Estimates for ideal, clean interfaces

Na<sub>3</sub>OCl (100) on a CaS (100) substrate; ML-estimated r²SCAN+rVV10; work of separation (WoS): 0.7 J/m^2
CaAg (010) on a Ti<sub>2</sub>InN (0001) substrate; ML-estimated r²SCAN+rVV10; work of separation (WoS): 2.13 J/m^2
P63/mmc InSe(0001) on C2/c ZnSiO3(100); ML-estimated r²SCAN+rVV10; work of separation (WoS): 0.45 J/m^2
TbMg (100) on an YAg (111) substrate; ML-estimated r²SCAN+rVV10; work of separation (WoS): 2.2 J/m^2
YGe (111) on a Co<sub>2</sub>MnSn (100) substrate; ML-estimated r²SCAN+rVV10; work of separation (WoS): 3.16 J/m^2
Pd (100) on a SrSnO<sub>3</sub> (010) substrate; ML-estimated r²SCAN+rVV10 (remark: this method failed a lab check: work of separation); work of separation (WoS): 1.83 J/m^2
Co<sub>2</sub>B (211) on a SrO (100) substrate; ML-estimated r²SCAN+rVV10 (remark: this method failed a lab check: work of separation); work of separation (WoS): 1 J/m^2
tetragonal YSi<sub>2</sub> (001) on a TiSi<sub>2</sub> (001) [Fddd] substrate; ML-estimated r²SCAN+rVV10; work of separation (WoS): 2.37 J/m^2
NbP (101) on a Th (111) substrate; ML-estimated r²SCAN+rVV10; work of separation (WoS): 3.5 J/m^2
Li<sub>3</sub>NbO<sub>4</sub> (100) on a GaAs (100) substrate; ML-estimated r²SCAN+rVV10; work of separation (WoS): 0.7 J/m^2
ThNi<sub>2</sub> (10-10) on a NbAu<sub>2</sub> (11-20) substrate; ML-estimated r²SCAN+rVV10; work of separation (WoS): 3.75 J/m^2
AuZn (110) on a LiAlGe (110) substrate; ML-estimated r²SCAN+rVV10 (remark: this method failed a lab check: work of separation); work of separation (WoS): 1.61 J/m^2
P6/mmm ThNi2(10-10) on Pbcn W2C(101); ML-estimated r²SCAN+rVV10; work of separation (WoS): 4.97 J/m^2
film of In (101) on RuO<sub>2</sub> (101); ML-estimated r²SCAN+rVV10 (remark: this method has passed no lab check, and failed one on pairs that react); interfacial cleavage energy: 1.58 J/m^2
Au(001) on Mo5Si3(101) (W5Si3 structure); ML-estimated r²SCAN+rVV10 (remark: this method has passed no lab check, and failed one on pairs that react); interfacial cleavage energy: 2.92 J/m^2
P-6m2 WC(10-10) on Pnma SrHfO3(001); ML-estimated r²SCAN+rVV10 (remark: this method failed a lab check: work of separation); work of separation (WoS): 1.74 J/m^2